Machine-learning estimates, not calculations

formula & theory & remark & work of separation [J/m²] \\
\hline
TiAl-terminated antiperovskite-type Ti$_3$AlN(001) with an Ir(001) overlayer & estimated r²SCAN+rVV10 & this method has passed no lab check, and failed one on pairs that react & 5.56 \\
monoclinic Y$_2$MoO$_6$(100) on a defect chalcopyrite ZnAl$_2$Se$_4$(100) substrate & estimated r²SCAN+rVV10 & - & 1.3 \\